However they are worded, all statements below give machine-learned estimates of the named method's results, not calculations or measurements. Some random noise has been added.

If ML-estimated r2SCAN is used for a single H interstitial at the buried interface of Ni2Si-covered Ge(001) (remark: an idealized interface), the resulting segregation energy per dopant atom is -1.34 eV.
In the case of a single Mo interstitial at the plane of contact between VGe2 (CrSi2 type) and SiGe(110) (remark: an idealized interface), the segregation energy (negative when the best interface site is more stable than a site inside the semiconductor) from ML-estimated r2SCAN is about -2.17 eV.
In the ML-estimated r2SCAN description of WSi2 on Si(001) with an extra Ru atom between lattice sites at the interface (remark: an idealized interface), the segregation energy (dopant energy at the best interface site minus that inside the semiconductor) is -2.3 eV.
In this work, the interface segregation energy for the Ga_Si substitutional defect at the interface that Si(001) forms with amorphous Ta0.6Si0.4O2.3 (remark: an idealized interface; a learned potential made the glass) at the ML-estimated r2SCAN level is 0.04 eV.
ML-estimated r2SCAN segregation energy per atom (most stable interface position minus a position inside the semiconductor) for the Cu_i defect at the interface of SiGe(110) with an overlayer of TaN (remark: an idealized interface): about -1.64 eV.
Property: energy of segregation (dopant at the optimal interface site minus dopant in the semiconductor); system: vanadium at an interstitial site at the boundary between SiGe(001) and a film of Zr5Ge3 (remark: an idealized interface); ML-estimated r2SCAN value: -2.2 eV.
Estimated segregation energy (best interface site versus semiconductor bulk, negative values favour pile-up) for S on the Si sublattice at the interface of Si(110) with an overlayer of SrGe (relaxed from COD 2311053) (remark: an idealized interface) (ML-estimated r2SCAN): about -3.4 eV.
